Estimates from a network trained on simulations for possibly hypothetical materials (not simulated directly).

[ML-r²SCAN] La(SeO3)F (P21/c), at 300 K: lattice thermal conductivity κl in the absence of isotopic disorder = 1.86 W m-1 K-1
[ML-r2SCAN+rVV10] As3 Cs2 Ga8 P7 (P-4m2): direction-averaged phonon thermal conductivity of the isotopically pure crystal at 300 K from the Boltzmann transport equation with r2SCAN = 6.1 W m-1 K-1
[ML-r2SCAN+rVV10] Co1 O2 Rb5 Se1 (P4/mmm), at 300 K: lattice thermal conductivity κl in the absence of isotopic disorder = 0.84 W m-1 K-1
[ML-r²SCAN] C₈H₅ClO₃ (P2₁/c), at 300 K: lattice thermal conductivity κl in the absence of isotopic disorder = 1.50 W m-1 K-1
[ML-r²SCAN] F6 H3 P2 Tl1 (P-1), at 300 K: lattice thermal conductivity κl in the absence of isotopic disorder = 0.59 W m-1 K-1
[ML-r²SCAN] ThP₂O₇ (thorium pyrophosphate) (P-1), at 300 K: lattice thermal conductivity κl in the absence of isotopic disorder = 1.33 W m-1 K-1
[ML-r2SCAN+U] KAgPt2Si4O12 (C2/m), at 300 K: lattice thermal conductivity κl in the absence of isotopic disorder = 4.3 W m-1 K-1
[ML-r²SCAN] F5 Sc1 Sr1 (Pm), at 300 K: lattice thermal conductivity κl in the absence of isotopic disorder = 1.61 W m-1 K-1